ML-r2SCAN+rVV10 gives melt-quenched amorphous Ge₂₆Te₃₀S₄₄ (at.%) (remark: a learned potential made the glass) a mass density ρm of 3.85 g/cm3. ML-DFT (r2SCAN) predicts that As₅Mo₄ in #139 has an incompressibility of 152 GPa. ML-r2SCAN+rVV10 predicts that AgHgCdAlSe₄ in #7 has a shear modulus of elasticity of 15.1 GPa. ML-HSE06 + SOC gives In0.875Al0.125As/Al0.1875Ga0.8125As0.8125P0.1875 on ZnS0.25Te0.75(110) (remark: this method failed a lab check) a ΔEv (first layer relative to the second layer) of 0.08 eV. ML-DFT (r2SCAN) predicts that a-Al₂O₃ with an AuMo overlayer, interfacial oxygen 2 nm⁻² (remark: a learned potential made the glass; this method failed a lab check) has an effective metal work function of 4.88 eV. an ML model of a dielectric-dependent hybrid + SOC predicts that the strontium hafnate–lead hafnate heterointerface on LaScO₃(001) (remark: this method failed a lab check) has a ΔEc (second layer relative to the first layer) of -1.75 eV. ML-hybrid DFT (HSE06) predicts that N on O's site in PtP2O6 in Pmna (remark: further charges may be stable) has an ε(0/-1) − Ev of 1.16 eV. ML-r2SCAN+rVV10 gives CuZn(110)/V-terminated SrVO₃(001) (remark: this method failed a lab check) an ideal work of separation (W_sep) of 1.07 J/m2.